Output of a DFT surrogate (not first-principles results):

ML-r²SCAN+rVV10 run on RbSnI3 (P4/mbm), (001) surface, from the bulk band edges finished: VBM depth below vacuum = 4.4 eV
ML-HSE06 run on monoclinic Li2SnTe3 (No. 14), (001) surface, from the bulk band edges finished: VBM depth below vacuum = 5.3 eV
ML-HSE06 run on monoclinic Mg2O7Si2Sr (No. 15), (101) surface, from the bulk band edges finished: VBM depth below vacuum = 7.8 eV
ML-HSE06 run on trigonal Mg3P2 (magnesium phosphide) (No. 164), (10-11) surface, from the bulk band edges finished: VBM depth below vacuum = 4.1 eV
ML-HSE06 run on tetragonal BiCaFRa (No. 129), (001) surface, from the bulk band edges finished: VBM depth below vacuum = 2.9 eV
ML-r²SCAN+rVV10 run on CsCdBr3 (Pnma), (010) surface, from the bulk band edges finished: VBM depth below vacuum = 6.3 eV
ML-HSE06 run on monoclinic CaLa2O6Ti (No. 14), (10-1) surface, from the bulk band edges finished: VBM depth below vacuum = 6.5 eV
ML-r2SCAN run on orthorhombic CoGeO5Y (No. 55), (211) surface, from the bulk band edges finished: VBM depth below vacuum = 6.4 eV
ML-HSE06 run on Sr2BiAlS5 (Cmc21), (130) surface, from the bulk band edges finished: VBM depth below vacuum = 5.7 eV
ML-HSE06 run on rhombohedral AuS2Sc (No. 166), (01-18) surface, from the bulk band edges finished: VBM depth below vacuum = 6.1 eV
ML-r²SCAN+U run on monoclinic BaCCaN2O3Si (No. 9), (010) surface, from the bulk band edges finished: VBM depth below vacuum = 5.5 eV
ML-HSE06 run on double perovskite GeLa2MgO6, (10-11) surface, from the bulk band edges finished: VBM depth below vacuum = 5.0 eV
ML-HSE06 run on tetragonal GeHgNa2S4 (No. 121), (001) surface, from the bulk band edges finished: VBM depth below vacuum = 5.1 eV
ML-r2SCAN run on orthorhombic NO3Ra2U (No. 71), (010) surface, from the bulk band edges finished: VBM depth below vacuum = 2.2 eV
ML-r²SCAN+rVV10 run on monoclinic Bi2IrRhSe2 (No. 4), (110) surface, from the bulk band edges finished: VBM depth below vacuum = 4.8 eV
ML-HSE06 run on Sr(NO3)2 (Pa-3), (111) surface, from the bulk band edges finished: VBM depth below vacuum = 9.7 eV
ML-HSE06 run on rhombohedral LiMg3O6Os (No. 167), (10-11) surface, from the bulk band edges finished: VBM depth below vacuum = 5.6 eV
ML-HSE06 run on orthorhombic As4CsSr4Y (No. 33), (011) surface, from the bulk band edges finished: VBM depth below vacuum = 3.1 eV
ML-HSE06 run on orthorhombic CoLa2S5Ti (No. 26), (010) surface, from the bulk band edges finished: VBM depth below vacuum = 5.4 eV
ML-r2SCAN run on rhombohedral sodium azide, (01-12) surface, from the bulk band edges finished: VBM depth below vacuum = 5.5 eV
ML-r²SCAN+rVV10 run on orthorhombic Mg5Mn2Sb6Sr3 (No. 71), (121) surface, from the bulk band edges finished: VBM depth below vacuum = 3.8 eV
ML-HSE06 run on Ba2La2CoTe2S12 (R-3), (0001) surface, from the bulk band edges finished: VBM depth below vacuum = 5.2 eV
ML-r2SCAN run on FeSiO3F (P-62m), (10-10) surface, from the bulk band edges finished: VBM depth below vacuum = 8.3 eV
ML-r²SCAN+rVV10 run on orthorhombic AgK2NbS4 (No. 70), (103) surface, from the bulk band edges finished: VBM depth below vacuum = 5.4 eV
ML-r²SCAN+rVV10 run on monoclinic Li2S3SeTl2 (No. 5), (22-1) surface, from the bulk band edges finished: VBM depth below vacuum = 6.2 eV
ML-HSE06 run on triclinic GeO24Sb6Sn3Ta2 (No. 2), (101) surface, from the bulk band edges finished: VBM depth below vacuum = 6.5 eV
ML-r2SCAN run on langasite-type Ba3O14P2TeZn3, (10-10) surface, from the bulk band edges finished: VBM depth below vacuum = 5.7 eV
ML-HSE06 run on LiPdAuF6 (P42nm), (110) surface, from the bulk band edges finished: VBM depth below vacuum = 8.5 eV
ML-r2SCAN run on Ba2YSbO6 (P21/c), (100) surface, from the bulk band edges finished: VBM depth below vacuum = 6.1 eV
ML-HSE06 run on orthorhombic Na2SSnTe2 (No. 36), (100) surface, from the bulk band edges finished: VBM depth below vacuum = 5.3 eV
ML-HSE06 run on orthorhombic K2MnO11U3 (No. 19), (112) surface, from the bulk band edges finished: VBM depth below vacuum = 6.2 eV
ML-HSE06 run on orthorhombic Ba2GaS5Sc (No. 62), (101) surface, from the bulk band edges finished: VBM depth below vacuum = 5.6 eV